# Approximate values from a learned model for possibly hypothetical materials

When YCuZnSi₂ in C222₁, no. 20 is calculated with ML-r2SCAN meta-GGA, the absorption cross section per unit volume of a small sphere in water from 700 to 1350 nm is 5.2 μm²/μm³.
We ran ML-r2SCAN meta-GGA on In2Si4CN6 in P21/c and found that its lattice vibrational free energy at 298 K is 80 meV atom⁻¹.
We ran ML-r2SCAN+rVV10 shifted to the HSE06 gap on vacancy-ordered double perovskite K₂SnI₆ in Fm3̄m, no. 225 and found that its estimated E_onset − Eg is 0.59 eV.
We ran ML-r2SCAN meta-GGA on RaSeO₄ in P2₁/c, no. 14 and found that its mean LO phonon frequency ωLO is 31 meV.